{"formula": "In2GeS4", "sg": "Pnma, No. 62", "case": "Sb_Ge", "xc": "ML-HSE06", "remark": "further charges may be stable", "(+/0) defect level above the top of the valence band [eV]": 1.25}
{"formula": "Ca2CeZrAs4", "sg": "P2/m", "case": "Ta on Zr's site", "xc": "ML-HSE06", "remark": "further charges may be stable", "(+/0) defect level above the top of the valence band [eV]": 0.45}
{"formula": "Mg2MnS3", "sg": "Cc", "case": "Eu on Mn's site", "xc": "ML-HSE06", "remark": "further charges may be stable", "(+/0) defect level above the top of the valence band [eV]": 1.17}
{"formula": "aluminium oxide (Al2O3)", "sg": "R-3c, No. 167", "case": "La_Al", "xc": "ML-HSE06", "remark": "further charges may be stable", "(+/0) defect level above the top of the valence band [eV]": 1.00}